1. a-SiAsSe (atomic ratio Si:As:Se = 6:69:25): ML-r2SCAN+D3 (remark: a learned potential made the glass) predicted band gap excluding tail states 1.43 eV
2. amorphous Al66Si17Sc17 oxide: ML-r²SCAN (remark: a learned potential made the glass) predicted E_gap (incl. tail states) 4.29 eV
3. a-InSiTeS (atomic ratio In:Si:Te:S = 27:13:36:24): ML-HSE06 (remark: a learned potential made the glass) predicted band gap excluding tail states 1.91 eV
4. amorphous Al68La32 oxynitride with 23% N: ML-r²SCAN (remark: a learned potential made the glass) predicted E_gap (incl. tail states) 2.99 eV
5. a-GaSeS (atomic ratio Ga:Se:S = 36:36:28): ML-HSE06 (remark: a learned potential made the glass) predicted band gap excluding tail states 2.72 eV
6. a-Si₂₇.₆La₃.₁Mg₂.₁Ti₁.₇O₆₅.₅: ML-HSE06 (remark: a learned potential made the glass) predicted E_gap (incl. tail states) 4.99 eV
7. a-GaLaGeTe (atomic ratio Ga:La:Ge:Te = 32:9:17:42): ML-HSE06 (remark: a learned potential made the glass) predicted band gap excluding tail states 1.80 eV
8. a-GeSiSbSe (atomic ratio Ge:Si:Sb:Se = 40:21:9:30): ML-r2SCAN+D3 (remark: a learned potential made the glass) predicted band gap excluding tail states 1.31 eV
9. amorphous Ge38Sb11S51: ML-HSE06 (remark: a learned potential made the glass) predicted band gap excluding tail states 2.05 eV
10. a-Al₂₂.₉Si₁₇.₃O₄₁.₉N₁₈: ML-HSE06 (remark: a learned potential made the glass) predicted E_gap (incl. tail states) 4.37 eV
11. a-Al₁₆.₉Mg₉.₆Si₆.₅Ta₅.₄O₆₁.₅: ML-HSE06 (remark: a learned potential made the glass) predicted E_gap (incl. tail states) 5.24 eV
12. amorphous Ge15Si7S78: ML-HSE06 (remark: a learned potential made the glass) predicted band gap excluding tail states 3.25 eV